Estimates from a network trained on simulations for materials that may not exist (not first-principles results):

ML-DFT-r2SCAN run on Ca2Ni4Ge3Sb (space group P-4m2) finished: energy of formation including the spin-orbit interaction = -0.50 eV/atom
ML-DFT-r2SCAN run on BaInSn4 (space group F-43m) finished: energy of formation including the spin-orbit interaction = -0.21 eV/atom